Surrogate-model predictions

According to ML-predicted HSE06, Ag occupying one Si site immediately neighbouring a single Te atom replacing C in 4H-SiC (P63mc) (remark: shallow levels aren't counted) has a transition level for +1/0 relative to the VBM of 0.91 eV. According to ML-predicted HSE06, As on the Al site paired with a Be_Al substitution in sapphire (Al2O3) (remark: shallow levels aren't counted) has a -1/-3 charge-state transition energy above the VBM of 6.41 eV. According to estimated HSE06, a complex of La on the Hf site and interstitial Fe in HfSiO4 (I41/amd) (remark: shallow levels aren't counted) has a transition level above valence band (-1/-3) of 6.94 eV. According to estimated HSE06, interstitial Cr directly beside Sc substituting for Zr in monoclinic ZrO2 (P21/c) (remark: shallow levels aren't counted) has a transition level above valence band (+3/+2) of 0.22 eV. According to ML-estimated HSE06, a nearest-neighbor pair of molybdenum substituting for zinc and fluorine substituting for oxygen in wurtzite ZnO (remark: shallow levels aren't counted) has a +2/+1 level relative to the VBM of 2.12 eV. At the estimated HSE06 level, the Al_Si-Sr_Si complex in α-quartz SiO2 (P3221) (remark: shallow levels aren't counted) shows a -1/-2 level, VBM-referenced of 3.59 eV. At the ML-estimated HSE06 level, a nearest-neighbor pair of an extra, interstitial fluorine atom and tungsten in place of one germanium atom in hexagonal GeO2 (remark: shallow levels aren't counted) shows a ε(+2/+1) above the valence band maximum of 0 eV. At the ML-estimated HSE06 level, Ga at a site normally held by S adjacent to the C-on-S substitution in bulk 2H-MoS2 (remark: shallow levels aren't counted) shows a (0/-1) level measured from the valence band maximum of 0.76 eV.